A fitted model's guesses for possibly hypothetical materials (not first-principles results)

Formula; Space group; Case; Theory; Remark; Result
Ca2SnUO6; Pc; -; ML-r²SCAN; -; isochoric specific heat at 298 K 0.388 J/(g K)
La6In2Ni5Ir5Rh6; Cmmm; -; ML-r²SCAN; -; states at the Fermi level 0.633 per eV per atom
ordered Mg0.5Cd0.5PtF4; P-1; -; ML-r²SCAN; -; r2SCAN gap without the coupling 1.62 eV
Sr3Ca3ZnCu; P2/c; -; ML-r²SCAN; -; interband ε2 (0.75 eV) 43.1
HfTiO4; P2/c; Al on Hf's site; ML-DD-RSH-CAM; further charges may be stable; transition level below conduction band (+1/0) 4.40 eV
Sr5(TaO4)3F; P63/m; -; ML-r²SCAN shifted to the HSE06 gap; -; Abbe number 47.2
Ba2Pd2Au; Immm; -; ML-r²SCAN; -; interband ε2 (0.75 eV) 20.9
GeV6Ga; Amm2; -; ML-r²SCAN; -; resistivity times mean free path along worst axis 26.6 ×10⁻¹⁶ Ω m²